These calculated values have been blurred a little, so none is exact.

For the bulk-to-interface segregation energy ΔE_seg (GaN bulk reference) of interstitial F at the In0.25Ga0.75N/GaN(0001) interface (0.95×10¹⁴/cm²), approximate r²SCAN yields -0.6 eV.
For the ΔE_seg (bulk Si → interface) of C_Ge or C_Si at the Si0.75Ge0.25/Si(110) interface (0.6×10¹⁴/cm²) (remark: the alloy is an ordered stand-in), approximate r²SCAN yields about 0.0 eV.
With the approximate r²SCAN functional, the bulk-to-interface segregation energy ΔE_seg (InP bulk reference) for Sc replacing Al or In at the interface of In0.5Al0.5As grown on InP(001) (0.72×10¹⁴/cm²) works out to -0.03 eV.
In the case of the Ge/Si(110) heterojunction with Bi on an interfacial Ge or Si site (0.8×10¹⁴/cm²), the ΔE_seg (bulk Ge → interface) from approximate r²SCAN is 0.06 eV.
Question: For In_Ge or In_Si at the Si0.5Ge0.5/Si(001) interface (0.84×10¹⁴/cm²) (remark: the alloy is an ordered stand-in), what is the bulk-to-interface segregation energy ΔE_seg (Si0.5Ge0.5 bulk reference) in approximate r²SCAN? Answer: 0.06 eV.
The bulk-to-interface segregation energy ΔE_seg (GaAs bulk reference) for substitutional Bi on the As site at the AlAs/GaAs(001) interface (1.56×10¹⁴/cm²), according to approximate HSE06, is about 0.00 eV.
For Se in place of As or P at the interface of In0.5Ga0.5P on GaAs(001) (1.56×10¹⁴ per cm²), the bulk-to-interface segregation energy ΔE_seg (GaAs bulk reference) expected from approximate HSE06 is about -0.14 eV.
According to approximate HSE06, the bulk-to-interface segregation energy ΔE_seg (Si0.75Ge0.25 bulk reference) for Se substituting for Ge or Si at the Si/Si0.75Ge0.25(001) interface (1.66×10¹⁴/cm²) (remark: the alloy is an ordered stand-in) equals about 0.09 eV.
For a system consisting of Zn_Ge at the GaAs/Ge(110) heterointerface (1.46×10¹⁴/cm²), the approximate r²SCAN ΔE_seg (bulk Ge → interface) is -0.2 eV.
